| crystal | space group | method | transverse sound speed [km/s] |
|---|---|---|---|
| BaMgRu2Ge2 | P4mm | ML-r²SCAN | 2.25 |
| K2PdBr3 | Pnma | ML-r²SCAN+rVV10 | 1.50 |
| intermetallic Zn5Cu21Ni14 | C2, #5 | ML-r²SCAN | 2.65 |
| intermetallic YAgAl3 | I4mm, #107 | ML-r²SCAN | 3.20 |
| CsCl-type DyCd | - | ML-r²SCAN | 1.80 |
| intermetallic Hf3Sc3Ni10Rh20 | Cmmm, #65 | ML-r²SCAN | 2.99 |
| intermetallic Ni4Cu3Al2 | P-3m1, #164 | ML-r²SCAN | 3.09 |
| GeGa3 | I4/mmm, #139 | ML-r²SCAN | 1.70 |
| Tb2GeO5 | Pnma, #62 | ML-r²SCAN | 3.21 |
| yttrium iron cobalt germanide (Y4FeCoGe4) | R-3m, #166 | ML-r²SCAN | 2.97 |
| LaAl15V42Sn7Rh | P6/m, #175 | ML-r²SCAN | 3.41 |
| yttrium iridium carbide (Y4Ir3C5) | C2/m, #12 | ML-r²SCAN | 2.57 |